Estimates, from a fitted model

# ML-estimated lattice parameter c [Å]; ML-estimated formation enthalpy [eV/atom]; ML-estimated volume per atom [Å³]
K2Ce3OF12 (R-3m, No. 166), 16.1 -3.83 15.3
RbNaEuTaS5 (P4/nmm, No. 129), 11.6 -1.59 26
SeP10Re2 (I4/mmm, No. 139), 7.8 -0.36 16.3
Hf5Si3P (P6_3/mcm, No. 193), 5.6 -1.02 17.2
CaScF6 (R-3, No. 148), 12.4 -4.02 16.8
TaCo5 (P6/mmm, No. 191), 4.37 -0.13 12.0
Rb4CdI6 (P4/mnc, No. 128), 12.1 -1.47 44
Rb3EuSe3O12 (R3c, No. 161), 13.8 -1.68 17.7
CoKPdC2 (P-3m1, No. 164), 6.9 0.04 18.3
Zr(CoSi)6 (P6/mmm, No. 191), 6.5 -0.58 12.1
ZrNF (P4/nmm, No. 129), 8.1 -2.79 12.3
La0.95Sr0.05Cu4P3 (P4/nmm, No. 129), 7.5 -0.54 15.5
Na4GeSe3 (P4/ncc, No. 130), 9.6 -1.00 25
Ca0.1Pr0.9 (P63/mmc), 9.4 -0.07 35
Cs3Te2Cl9 (P6_3/m, No. 176), 9.0 -1.44 32
Ge2Rh (P6_3/mmc, No. 194), 6.5 -0.41 15.9
SmRuBiO (P4/nmm, No. 129), 10.2 -1.65 19.7
Ta6In2Se6 (P6_3/m, No. 176), 4.63 -0.64 22
Cs2NiO2 (I4/mmm, No. 139), 13.1 -1.33 27
CeIClO3 (P-62c, No. 190), 7.6 -2.20 18.5
Na8Ta6O19 (I4/m, No. 87), 10.1 -2.78 12.7
BrNa3O3Si (R-3c, No. 167), 9.9 -2.44 16.1
Cs4CdNi2.8Fe0.2Cl12 (R-3m, No. 166), 17.1 -1.66 27
Gd2CuS4 (I4/mmm, No. 139), 11.8 -1.78 21
Ta5Re3 (I4/mcm, No. 140), 7.8 -0.31 16.7
MoS3 (P6322), 6.3 -0.62 19.4
CaSbF6 (R-3), 15.3 -3.04 17.3
AgK2HoAs2O8 (P-3m1, No. 164), 9.0 -2.08 15.4
Li1.36Ni0.79N0.97O0.03 (P6/mmm, No. 191), 6.3 -0.42 11.2
Pd5Pb (R32, No. 155), 8.6 -0.22 15.9
Ba3ZnTe2S9 (P6_3/mmc, No. 194), 10.1 -1.16 27
CsSmF4 (I4_1/a, No. 88), 9.6 -3.94 19.0